- Mg2GaHgAs5 (P-1), Sn on As's site, in the growth that favours it most: ML-r2SCAN+rVV10 with HSE06 band edges (remark: further charges may be stable) formation energy with Fermi level in mid gap 1.35 eV
- actinium trichloride (P6<sub>3</sub>/m), S dopant on a Cl site, in the growth environment that most promotes this defect: ML-r2SCAN+rVV10 with HSE06 band edges (remark: further charges may be stable) formation energy with Fermi level in mid gap 0.78 eV
- CuGeAsTe (Pca2<sub>1</sub>), As vacancy, in the growth environment that most promotes this defect: ML-r2SCAN with HSE06 band edges (remark: further charges may be stable) formation energy with Fermi level in mid gap 1.50 eV
- Be4Te3Se (P-4m2), Cu on Be's site, in the growth that favours it most: ML-r2SCAN with HSE06 band edges (remark: further charges may be stable) formation energy with Fermi level in mid gap -0.07 eV
- Ni3Pd6W2O15 (R3m), Ce on Pd's site, in the growth that favours it most: ML-r2SCAN with HSE06 band edges (remark: further charges may be stable) formation energy with Fermi level in mid gap 2.31 eV
- copper beryllium indium telluride CuBe<sub>2</sub>InTe<sub>4</sub> (I-4), Al dopant on a Be site: an ML model of the study of a defect (r2SCAN, against HSE06's band edges) (remark: further charges may be stable) defect's formation energy in mid-gap, under the growth that favours it 0.57 eV
- Cu<sub>2</sub>CdGeTe<sub>2</sub>Se<sub>2</sub> (C2), H interstitial: an ML model of the study of a defect (r2SCAN+rVV10, against HSE06's band edges) (remark: further charges may be stable) defect's formation energy in mid-gap, under the growth that favours it 1.67 eV
- potassium magnesium hafnium telluride K<sub>2</sub>MgHfTe<sub>4</sub> (P-1), Te-on-Hf antisite, in the growth environment that most promotes this defect: ML-r2SCAN+rVV10 with HSE06 band edges (remark: further charges may be stable) formation energy with Fermi level in mid gap 1.31 eV